Machine-learning estimates for real and hypothetical materials (not calculations).

an ML model of a dielectric-dependent hybrid with spin–orbit coupling gives the interface of PbSnO3 with SrZrO3, coherently strained to (001)-oriented NdScO3 (remark: this method failed a lab check) a barrier height for holes going from the first layer to the second layer of 1.0 eV.

ML-r2SCAN+rVV10 predicts that amorphous Sb16Se73S11 (remark: a learned potential made the glass) has a mass density of 4.4 g/cm3.

ML-r2SCAN with HSE06's shift predicts that amorphous Ge10Sb16Te44Se30 (remark: a learned potential made the glass; this method failed a lab check) has an estimated E_Tauc of 0.9 eV.

ML-DFT-r2SCAN predicts that the (001) SnV3Al6Nb6La2 surface (Immm) has a surface formation energy of 1.3 J/m2.

ML-r2SCAN+rVV10 with HSE06 band edges gives P42/mnm GeO2(100) on P-3m1 MgAl2C2(10-11) a barrier height for holes going from the film to the substrate of -3.6 eV.

ML-DFT-r2SCAN predicts that a VRh3 contact on Cd2SeTe(110) has a specific interface energy γ_i of 1.0 J/m2.

ML-DFT-r2SCAN gives Bi3NdNa6As3Se14 (Cm) a static k value of 29.

ML-r2SCAN with HSE06's shift predicts that amorphous Hf69Al19Zr12 oxynitride with 76% N (remark: a learned potential made the glass; this method failed a lab check) has an estimated E_Tauc of 3.0 eV.

ML-DFT-r2SCAN predicts that lithium copper niobium oxide (Li3CuNb4O12) (P1) has a m_h* of 10 m₀.

ML-DFT-HSE06 gives Ba2CrAmO6 (Cc) an estimated VBM–CBM gap of 2.3 eV.

ML-DFT-r2SCAN predicts that barium tungsten oxide (Ba2WO5) (I4cm) has an estimated VBM–CBM gap of 3.4 eV.

ML-HSE06 with spin–orbit coupling gives the interface of AlAs1−xPx (x = 0.4375) with ZnS1−xSex (x = 0.8125), coherently strained to (001)-oriented InP (remark: this method failed a lab check) a barrier height for holes going from the first layer to the second layer of 0.3 eV.

ML-r2SCAN+rVV10 on a learned potential's paths predicts that Ag migration by the interstitial mechanism in KAgCdS2 (P2/c) (charge: 2, path: the easiest) has an activation barrier for hopping of 0.3 eV.

ML-DFT-r2SCAN gives a (112) slab of radium aluminum fluoride (RaAlF5) (P212121) a VBM depth below vacuum of 8.6 eV.

ML-r2SCAN+rVV10 gives amorphous Mo4Si13C74O9 (2.458 g/cm3) (remark: a learned potential made the glass) a Young's modulus of elasticity of 229 GPa.

ML-DFT-r2SCAN predicts that the a-ZrO2–crystalline YN interface (remark: a learned potential made the glass) has a work of separation with slabs frozen at the interface geometry of 2.6 J/m2.

ML-DFT-HSE06 predicts that Pd6Ag3TlTaF21 (C2) has a high-frequency relative permittivity of 3.2.

ML-DFT-HSE06 predicts that a (001) slab of potassium lanthanum oxide (KLaO2) (C2/c) (from the bulk band edges) has a VBM depth below vacuum of 4.4 eV.

ML-DFT-r2SCAN predicts that amorphous SiO2/HfO2 with a mixed-oxide dipole layer (75% Mo, 25% Y) (remark: a learned potential made the glass; this method failed a lab check; the HfO2 is largely crystalline) has a ΔV_T of -0.26 V.

ML-r2SCAN+rVV10 predicts that amorphous (Ga2O3)0.55(In2O3)0.45 (remark: a learned potential made the glass) has a formation energy per atom (E_form) of -1.9 eV atom⁻¹.

an ML model of the study of a defect (r2SCAN, against HSE06's band edges) predicts that a Mg-on-Al substitution (Mg_Al) in gallium aluminum phosphide (Ga7AlP8) (F-43m) (remark: further charges may be stable) has a defect formation energy E_f (E_F at midgap, most favorable chemical potentials) of 0.5 eV.

ML-DFT-r2SCAN gives the (110) surface of RbLiO (I4/mmm) (from the bulk band edges) a VBM depth below vacuum of 2.7 eV.

ML-DFT-HSE06 predicts that CrLiGe2O6 (C2/c) has an estimated VBM–CBM gap of 4.6 eV.

ML-DFT-r2SCAN gives a (211) slab of gold (Au) (Pm-3n) a surface formation energy of 0.9 J/m2.

ML-r2SCAN+rVV10 predicts that the Sr-Mg-Bi compound SrMgBi2 (P4/nmm) has a ħω_p of 4.3 eV.

ML-r2SCAN+U predicts that Cs3Mo10O30 (C2/m) has an estimated VBM–CBM gap of 0.0 eV.

ML-r2SCAN+rVV10 with HSE06 band edges gives cubic Li2Te(110) contacted by hexagonal Ti(10-11), coincidence cell 3 (remark: this method failed a lab check) an n-type Schottky barrier of 0.6 eV.

ML-DFT-r2SCAN predicts that Ta4Zn3O12F2 (R-3m) has a high-frequency dielectric constant ε_∞ (r2SCAN) of 4.4.

ML-DFT-r2SCAN predicts that a Ni2Si contact on InAlAs2(110) has a specific interface energy γ_i of 1.4 J/m2.

ML-DFT-r2SCAN gives GeGaIn6 (P4/mmm) a shear modulus G of 7 GPa.

ML-RPBE predicts that the (11-20) MnCoIO6 surface (P-31c) has a RPBE-calculated adsorption energy E_ads for OH of 0.6 eV.

ML-r2SCAN+rVV10 gives the interface between W(110) and Ti-terminated Ti2SC(0001) (remark: this method failed a lab check) a reversible work per unit area to separate the interface into two free surfaces of 5.1 J/m2.